Machine-learning estimates for real and hypothetical materials

## NbCr2 on GaSb(001)
ML-r2SCAN results
interfacial energy per unit area (γ_int): 0.80 J/m2